Surrogate-model predictions

Compound & Symmetry & System & Theory & Remark & Result \\
\hline
HfZrO4 & Pc & C replacing an O atom beside As replacing a Hf atom, an ordered alloy & surrogate HSE06 & - & binding energy, neutral complex from neutral partners 2.85 eV \\
c-Si & - & Te_Si-Cu_i complex & ML-predicted HSE06 & shallow levels aren't counted & ε(+2/+1) above the valence band maximum 0.32 eV \\